{"compound": "P3 S4 Sb3 Te2 Y12", "space_group": "C2/m", "method": "ML-r2SCAN", "bulk elastic modulus [GPa]": 77}
{"compound": "P3 S12 Ti4", "space_group": "Cc", "method": "ML-r²SCAN+U", "mh [m₀]": 6.7}
{"compound": "K2Fe(HMnO3)2·2H2O", "space_group": "C2/m", "method": "ML-r²SCAN+U", "remark": "without LO-TO splitting", "highest phonon wavenumber at q = 0 (without LO–TO splitting) [1/cm]": 3555}
{"compound": "Ag1 In1 S3 Zn1", "space_group": "Cc", "system": "temperature: 300", "method": "ML-r²SCAN+rVV10", "average LTC at 300 K excluding isotope scattering, from r2SCAN Boltzmann transport calculations [W/(m·K)]": 1.58}
{"compound": "GaPt on an a-HfSiO4 substrate", "method": "ML-r2SCAN", "remark": "a learned potential made the glass; this method failed a lab check", "effective metal work function [eV]": 4.50}
{"compound": "Y2ZrSiNiB4", "space_group": "Cmmm", "method": "ML-r2SCAN", "ΔHf [eV atom⁻¹]": -0.76}
{"compound": "Ba16 Cu15 O24 Tl1", "space_group": "Cm", "method": "ML-r2SCAN", "estimated band gap [eV]": 1.90}
{"compound": "Hf1 Si3", "space_group": "R-3m", "method": "ML-r2SCAN", "unscreened plasma frequency [eV]": 4.21}
{"compound": "As2 Ge1 La6 S3", "space_group": "C2/m", "method": "ML-r²SCAN+rVV10", "ΔHf [eV atom⁻¹]": -2.05}
{"compound": "H6 Ir1 Na1 Ra1", "space_group": "F-43m", "system": "at T = 300 K", "method": "ML-r2SCAN", "monoisotopic lattice thermal conductivity [W/(m·K)]": 2.86}
{"compound": "C1 Co2 Zn1(21-34) surface", "space_group": "R-3m", "method": "ML-r2SCAN", "work function φ [eV]": 4.52}
{"compound": "1T-TaSe2/single-layer zirconium diselenide contact", "method": "ML-r²SCAN+rVV10 with HSE06 band edges", "remark": "this method failed a lab check", "Schottky barrier Φn [eV]": 0.26}